These calculated values have been blurred a little, so none is exact

Q: What does approximate DFT-HSE06 give for the O-H pair (O(C)–H(i)) in 3C-silicon carbide?
A: The E_b for n-type limit, E_F = E_c (energy cost of separating the pair) is 1.4 eV.

Q: What does approximate DFT-HSE06 give for the Ti-O pair (Ti(Hf)–O(i)) in monoclinic hafnium oxide (space group P2_1/c)?
A: The E_b for Ti(Hf)′′ + O(i)′′ -> (Ti(Hf)-O(i))′′′′ (energy cost of separating the pair) is -0.52 eV.